ML estimates for real and hypothetical materials:

Task: estimate the ML-r2SCAN+rVV10 result for Al15N17 (I4mm, no. 107).
Answer: E_f -1.4 eV atom⁻¹

Task: estimate the ML-r2SCAN+rVV10 result for NdMnSi2 (Cmcm).
Answer: E_f -0.7 eV atom⁻¹

Q: What does ML-DFT-r2SCAN give for Ag2ZnGeTe2S2 (Pca2_1, no. 29)?
A: The E_f is -0.3 eV atom⁻¹.

Q: What does ML-DFT-r2SCAN give for LaPt3P (I4mm, no. 107)?
A: The E_f is -1.1 eV atom⁻¹.